Estimates for ideal, clean interfaces

ML-r2SCAN+rVV10 predicts that the Ti₂O₃(112̄0)/NbC(100) interface has a work of separation of 1.22 J/m².
ML-r2SCAN+rVV10 gives Fm-3m HfN(100) on P63/mmc Dy(10-10) a work of separation of 2.29 J/m².
ML-r2SCAN+rVV10 gives P63/mmc ScTe(10-10) on Fm-3m HgF2(111) (remark: this method failed a lab check: work of separation) a work of separation of 1.86 J/m².
ML-r2SCAN+rVV10 gives the YP(100)/CuAu(101) interface a work of separation of 1.6 J/m².